Estimates, from a fitted model

For each compound: ML-estimated cell parameter a [Å]; ML-estimated bulk modulus [GPa]; ML-estimated thermal conductivity [W m⁻¹ K⁻¹]; ML-estimated Debye temperature Θ_D [kelvin]; ML-estimated highest phonon frequency [cm-1]
I4/mmm CaFe0.19Rh1.81Si2: 4.176 126 25.7 400 410
tetragonal MnZn2F6 (manganese zinc fluoride) (P42/mnm): 4.831 96 3.68 400 519
P-62m PRuO: 5.623 213 16.3 600 687
tetragonal KCuSb2 (potassium copper antimonide) (P4/nmm): 5.611 29.0 5.2 190 198
P4mm BaAlO2.73F0.27: 4.965 104 2.49 420 802
tetragonal Ce10S19 (cerium sulfide) (P42/n): 6.71 79 2.02 310 318
cubic Dy4RuYb intermetallic (F-43m): 13.23 53 0.83 170 175
Pa-3 SrGe2Pt6: 7.34 168 14.5 220 242
I4/mmm Lu2MnIn4Ge2: 4.682 73 15.4 210 231
P63/mmc TaFe1.43V0.57: 4.634 237 7.9 380 355
P4/mmm La0.75Pr0.25NiO2: 4.021 125 2.71 380 596
tetragonal NdNi0.72Bi1.712Sb0.428 (neodymium nickel bismuth antimonide) (P4/nmm): 4.780 73 10.3 190 183
cubic Dy3Se4 (dysprosium selenide) (I-43d): 8.46 82 2.43 230 204
hexagonal Nb2AsB0.3C0.7 (P63/mmc): 3.383 214 21.0 490 673
cubic Mn1.96Zn0.04H8S3N2O12 (P213): 9.27 40.4 1.45 390 2815
I-42m Na0.2Cs0.8Ag2PS4: 6.92 41.8 0.394 210 542
tetragonal Pb0.62Sr0.38SnCl4 (lead strontium tin chloride) (P4/nmm): 6.45 28.9 0.469 170 252
P63mc Zn0.969Co0.031O: 3.259 143 20.4 420 573
cubic PbTe0.08S0.92 (Fm-3m): 6.204 52 1.41 190 88.2
Fm-3m Cs2Sn0.92In0.08I5.93: 11.79 10.6 0.404 98 171
tetragonal NaHoH4 (sodium holmium hydride) (I41/a): 5.325 39.9 3.44 380 1288
cubic AlCr0.74Fe0.26Co2 intermetallic (Fm-3m): 5.946 199 14.2 460 351
P-62m CsCrCl4: 8.41 13.5 0.83 170 375
cubic YMn2.64Zn16.14In3.1234Al0.0966 (Fd-3m): 11.36 82 18.6 310 259
Im-3m Mg4Sr7As6: 6.41 44.0 1.65 270 253
hexagonal Zn0.94La0.06O (zinc lanthanum oxide) (P63mc): 3.664 135 10.9 410 591
tetragonal Sm2MgSn2 intermetallic (P4/mbm): 7.64 61 8.3 260 223
P-3m1 K3Sb1.65Bi0.35Br9: 7.99 13.7 0.356 140 217
hexagonal Y5Si2.35Sn0.65 (P63/mcm): 8.87 73 1.73 340 294
cubic Mg2Cs2S3O12 (P213): 9.57 40.3 1.49 360 1265
P63/mmc La2IrSi3: 6.284 103 7.8 330 415
hexagonal InAu2Se2 (indium gold selenide) (P63/mmc): 4.458 44.4 1.89 140 210